Yb2Te4O11 (C2/c) | ML-DFT (r2SCAN) | spin-orbit-corrected cohesive energy E_coh 4.40 eV per atom
intermetallic Ni5PdGa2 (Pbam) | ML-DFT (r2SCAN) | spin-orbit-corrected cohesive energy E_coh 4.33 eV per atom
intermetallic Y3AgAl3Ga2 (P-62m) | ML-DFT (r2SCAN) | spin-orbit-corrected cohesive energy E_coh 4.16 eV per atom
intermetallic YHfGa4 (Immm) | ML-DFT (r2SCAN) | spin-orbit-corrected cohesive energy E_coh 4.15 eV per atom
intermetallic La4Co2Pd (I-42d) | ML-DFT (r2SCAN) | spin-orbit-corrected cohesive energy E_coh 4.30 eV per atom
intermetallic TaNiPd6 (I4/mmm) | ML-DFT (r2SCAN) | spin-orbit-corrected cohesive energy E_coh 4.90 eV per atom
zinc fluoride ZnF4 (C2/m) | ML-DFT (r2SCAN) | spin-orbit-corrected cohesive energy E_coh 2.54 eV per atom
Y12HPt3Au3 (P-4) | ML-DFT (r2SCAN) | spin-orbit-corrected cohesive energy E_coh 4.92 eV per atom
scandium titanium indium nitride ScTi10In6N3 (I4mm) | ML-DFT (r2SCAN) | spin-orbit-corrected cohesive energy E_coh 4.72 eV per atom
Ba2LaBrCl6 (Fdd2) | ML-r²SCAN+rVV10 | spin-orbit-corrected cohesive energy E_coh 4.64 eV per atom
intermetallic La2YCuSn (P4/mmm) | ML-DFT (r2SCAN) | spin-orbit-corrected cohesive energy E_coh 4.19 eV per atom
In4Ga15Bi3Pd4Pt4 (Fm-3m) | ML-DFT (r2SCAN) | spin-orbit-corrected cohesive energy E_coh 3.41 eV per atom
rhodium platinum antimonide RhPtSb2 (P-6m2) | ML-DFT (r2SCAN) | spin-orbit-corrected cohesive energy E_coh 4.30 eV per atom
In2Cu3Te10As3 (I-42m) | ML-DFT (r2SCAN) | spin-orbit-corrected cohesive energy E_coh 2.63 eV per atom
europium calcium rhenium oxide Eu2CaReO6 (P21/c) | ML-DFT (r2SCAN) | spin-orbit-corrected cohesive energy E_coh 5.89 eV per atom
intermetallic ScHfInAl (P4mm) | ML-DFT (r2SCAN) | spin-orbit-corrected cohesive energy E_coh 4.40 eV per atom
intermetallic La2MgPd3Pt3 (P63/mcm) | ML-DFT (r2SCAN) | spin-orbit-corrected cohesive energy E_coh 5.05 eV per atom
KAgHgS2 (P2/c) | ML-r²SCAN+rVV10 | spin-orbit-corrected cohesive energy E_coh 2.77 eV per atom
intermetallic Rh2TaIn (P4/mmm) | ML-DFT (r2SCAN) | spin-orbit-corrected cohesive energy E_coh 5.63 eV per atom
intermetallic Mg3IrZn8 (R3m) | ML-DFT (r2SCAN) | spin-orbit-corrected cohesive energy E_coh 2.16 eV per atom
intermetallic SrTiTaIr2 (I-4m2) | ML-DFT (r2SCAN) | spin-orbit-corrected cohesive energy E_coh 6.00 eV per atom
manganese cobalt boride MnCo3B4 (R3m) | ML-DFT (r2SCAN) | spin-orbit-corrected cohesive energy E_coh 5.45 eV per atom
rhodium iridium silicide Rh9Ir2Si (P4/mmm) | ML-DFT (r2SCAN) | spin-orbit-corrected cohesive energy E_coh 5.55 eV per atom
V2MnZnO6 (Fm-3m) | ML-DFT (r2SCAN) | spin-orbit-corrected cohesive energy E_coh 5.34 eV per atom